Machine-learning estimates, not calculations

Q: What does estimated r²SCAN+rVV10 give for Nb3Sn(110) (Pm-3n)/NiB(010) (Cmcm)?
A: The interfacial work of separation is 3.86 J/m2.

Task: estimate the estimated r²SCAN+rVV10 result for HfO2(110) (Pca2_1)/Ba2ZrS4(001) (I4/mmm).
Answer: interfacial work of separation 1.45 J/m2

Q: What does estimated r²SCAN+rVV10 give for Ca3VN3(010) (Cmcm)/ZnGeO3(0001) (R-3)?
A: The interfacial work of separation is 2.03 J/m2.

Task: estimate the estimated r²SCAN+rVV10 result for LuMg(100) (Pm-3m)/YbIn(110) (Pm-3m).
Answer: interfacial work of separation 2.1 J/m2

Task: estimate the estimated r²SCAN+rVV10 result for Na(110) (Im-3m)/ZrPtGe(100) (Pnma).
Answer: interfacial work of separation 1.62 J/m2

Q: What does estimated r²SCAN+rVV10 give for TiS3(10-1) (P2_1/m)/BaZrO3(110) (Pm-3m)?
A: The interfacial work of separation is 0.68 J/m2.

Q: What does estimated r²SCAN+rVV10 give for V3B4(001) (Immm)/InBi(001) (P4/nmm)?
A: The interfacial work of separation is 2.36 J/m2.

Task: estimate the estimated r²SCAN+rVV10 result for W5Si3(100) (I4/mcm)/V5Si3(110) (I4/mcm).
Answer: interfacial work of separation 3.59 J/m2

Task: estimate the estimated r²SCAN+rVV10 result for Cr5B3(001) (I4/mcm)/Zr3Te(110) (I-4).
Answer: interfacial work of separation 4.85 J/m2

Task: estimate the estimated r²SCAN+rVV10 result for LaMg(110) (Pm-3m)/SiC2N4(100) (Pn-3m) (remark: this method failed a lab check: work of separation).
Answer: interfacial work of separation 2.22 J/m2

Q: What does estimated r²SCAN+rVV10 give for P63/mmc AuSn(10-10) on P-3m1 La2O3(0001) (remark: this method failed a lab check: work of separation)?
A: The interfacial work of separation is 0.58 J/m2.

Task: estimate the estimated r²SCAN+rVV10 result for Co2AlSi2(11-20) (P-3m1)/V3Sn(100) (Pm-3n).
Answer: interfacial work of separation 3.49 J/m2

Task: estimate the estimated r²SCAN+rVV10 result for Ra(110) (Im-3m)/TiRu(111) (Pm-3m).
Answer: interfacial work of separation 2.06 J/m2

Q: What does estimated r²SCAN+rVV10 give for CuAlO2(01-12) (R-3m)/LaLuO3(001) (Pnma)?
A: The interfacial work of separation is 1.68 J/m2.

Q: What does estimated r²SCAN+rVV10 give for Pd(110) (Fm-3m)/RbBr(100) (Fm-3m) (remark: this method failed a lab check: work of separation)?
A: The interfacial work of separation is 0.62 J/m2.

Q: What does estimated r²SCAN+rVV10 give for TiIr3(111) (Pm-3m)/BaSiO3(001) (P2_12_12_1) (remark: this method failed a lab check: work of separation)?
A: The interfacial work of separation is 1.24 J/m2.

Task: estimate the estimated r²SCAN+rVV10 result for HoTl(110) (Pm-3m)/HfB2(0001) (P6/mmm).
Answer: interfacial work of separation 3.52 J/m2

Task: estimate the estimated r²SCAN+rVV10 result for Bi2O2Te(103) (I4/mmm)/SnF3(110) (Fm-3m).
Answer: interfacial work of separation 0.45 J/m2

Task: estimate the estimated r²SCAN+rVV10 result for Mo5Si3(101) (I4/mcm)/K2S(110) (Fm-3m) (remark: this method failed a lab check: work of separation).
Answer: interfacial work of separation 1.19 J/m2

Q: What does estimated r²SCAN+rVV10 give for Immm Nb3B4(001) on P-31m Ta2N(10-10)?
A: The interfacial work of separation is 4.14 J/m2.

Q: What does estimated r²SCAN+rVV10 give for VTc(110) (Pm-3m)/SrMg2As2(10-11) (P-3m1) (remark: this method failed a lab check: work of separation)?
A: The interfacial work of separation is 1.6 J/m2.

Task: estimate the estimated r²SCAN+rVV10 result for Nb2C(100) (Pnma)/Ba2TiO4(001) (P2_1/c) (remark: this method failed a lab check: work of separation).
Answer: interfacial work of separation 1.62 J/m2

Task: estimate the estimated r²SCAN+rVV10 result for Ni3Sn4(100) (C2/m)/Sr2Ge(001) (Pnma) (remark: this method failed a lab check: work of separation).
Answer: interfacial work of separation 1.8 J/m2

Q: What does estimated r²SCAN+rVV10 give for Co2FeAl(110) (Fm-3m)/NbIr3(100) (Pm-3m)?
A: The interfacial work of separation is 5.35 J/m2.

Task: estimate the estimated r²SCAN+rVV10 result for Nb(110) (Im-3m)/Ti5Si4(101) (P4_12_12).
Answer: interfacial work of separation 4.15 J/m2

Q: What does estimated r²SCAN+rVV10 give for Ta2C(0001) (P-3m1)/Ba4Ta2O9(0001) (P6_3/m) (remark: this method failed a lab check: work of separation)?
A: The interfacial work of separation is 0.46 J/m2.

Task: estimate the estimated r²SCAN+rVV10 result for Ir2P(110) (Fm-3m)/YP(100) (Fm-3m).
Answer: interfacial work of separation 2.05 J/m2

Q: What does estimated r²SCAN+rVV10 give for Ar(100) (Fm-3m)/Cs2O(0001) (R-3m)?
A: The interfacial work of separation is 0.12 J/m2.

Task: estimate the estimated r²SCAN+rVV10 result for Fe2B(101) (I4/mcm)/CuAl2(101) (I4/mcm).
Answer: interfacial work of separation 3.41 J/m2

Q: What does estimated r²SCAN+rVV10 give for V2C(111) (Pbcn)/BiF3(010) (Pnma) (remark: this method failed a lab check: work of separation)?
A: The interfacial work of separation is 1.78 J/m2.

Q: What does estimated r²SCAN+rVV10 give for SrSb2O6(11-20) (P-31m)/Na3Sb(10-10) (P6_3/mmc)?
A: The interfacial work of separation is 1.21 J/m2.

Q: What does estimated r²SCAN+rVV10 give for Be(0001)/BaO(110) (remark: this method failed a lab check: a work of adhesion's change between two substrates)?
A: The interfacial work of separation is 0.68 J/m2.